monoclinic HAsO₃ (P2₁/c) by ML-r2SCAN+rVV10 => m_h 8 m₀
V3O2F6 (P-1) by ML-HSE06 => predicted bandgap 2.1 eV